Neural-network predictions for possibly hypothetical materials:

According to ML-r2SCAN+rVV10, P63mc MgTe(11-20) on Pm-3m HfRu(110), fit 3 (remark: this method failed a lab check) has a separation work of 1.8 J/m^2.
At the ML-r2SCAN+rVV10 level, cubic KBr(100)/cubic Si(100), coincidence cell 2 (remark: this method failed a lab check) shows a separation work of 0.3 J/m^2.
According to ML-r2SCAN+rVV10, P63/mmc Os(10-10) on R-3 MgPSe3(0001) (remark: this method failed a lab check) has a separation work of 2.0 J/m^2.
According to ML-r2SCAN+rVV10, Fm-3m LiBr(100) on Fm-3m Cu(100), fit 2 (remark: this method failed a lab check) has a separation work of 0.6 J/m^2.
According to ML-r2SCAN+rVV10, monoclinic SrBi₂O₄(100)/tetragonal CuGaS₂(110) (remark: this method failed a lab check) has a separation work of 0.5 J/m^2.
According to ML-r2SCAN+rVV10, cubic LaB₆(111)/cubic TaN(100) (remark: this method failed a lab check) has a separation work of 1.7 J/m^2.
At the ML-r2SCAN+rVV10 level, cubic YIr₂(110)/cubic TaN(100) (remark: this method failed a lab check) shows a separation work of 3.3 J/m^2.
At the ML-r2SCAN+rVV10 level, cubic MgS(100)/trigonal SiO₂(101̄0) (remark: this method failed a lab check) shows a separation work of 1.9 J/m^2.